A fitted model's guesses for real and hypothetical materials (not first-principles results).

CsAgSe$_2$ (space group No. 12), (001) slab
functional: ML-r2SCAN+rVV10
ionization energy: 3.39 eV

Hf3Mo2O9 (space group P-1), (100) surface
functional: ML-r2SCAN+U
ionization energy: 5.07 eV

MgSc$_2$Se$_4$ (space group No. 82), (110) slab
functional: ML-r2SCAN+rVV10
ionization energy: 6.24 eV

AlBO$_3$ (space group No. 14), (010) slab
functional: ML-DFT (r2SCAN)
ionization energy: 7.51 eV

HoGaO$_3$ (space group No. 62), (121) slab
functional: ML-r2SCAN+U
remark: 4f levels left out
ionization energy: 6.72 eV

Rb$_2$Pb$_2$Ru$_2$O$_7$ (space group No. 2), (010) slab
functional: ML-DFT (r2SCAN)
ionization energy: 3.27 eV

KTmSiS4 (space group P212121), (001) surface
functional: ML-DFT (r2SCAN)
remark: 4f levels left out
ionization energy: 4.33 eV

La$_2$Mg$_2$Te$_5$ (space group No. 6), (10$\bar{2}$) slab
functional: ML-DFT (r2SCAN)
ionization energy: 5.13 eV

YBi$_2$AlO$_6$ (space group No. 146), (11$\bar{2}$0) slab
functional: ML-r2SCAN+U
ionization energy: 5.70 eV

VOF$_3$ (space group No. 88), (312) slab
functional: ML-r2SCAN+rVV10
ionization energy: 10.11 eV

C11H12ClO4P (space group P-1), (111) surface
functional: ML-DFT (r2SCAN)
ionization energy: 6.02 eV

LiAl2Ti2NbO10 (space group Amm2), (010) surface
functional: ML-DFT (r2SCAN)
ionization energy: 7.11 eV

FrNa2MgAsW2O7 (space group P21), (100) surface
functional: ML-DFT (r2SCAN)
ionization energy: 4.15 eV

Sr$_2$MgZnB$_4$O$_{10}$ (space group No. 76), (101) slab
functional: ML-DFT (r2SCAN)
ionization energy: 5.79 eV

SrZn$_2$As$_2$ (space group No. 139), (116) slab
functional: ML-r2SCAN+rVV10
ionization energy: 3.81 eV

TlSb(PO$_4$)$_2$ (space group No. 147), (0001) slab
functional: ML-r2SCAN+rVV10
ionization energy: 6.97 eV